{"formula": "Si6H4Cl2CuN2S", "sg": "P21/m", "xc": "ML-r²SCAN+rVV10", "highest phonon frequency ω_max [cm⁻¹]": 2558}
{"formula": "cubic ScRhS", "sg": "F4̄3m, no. 216", "xc": "ML-r2SCAN", "index of refraction (n)": 4.0}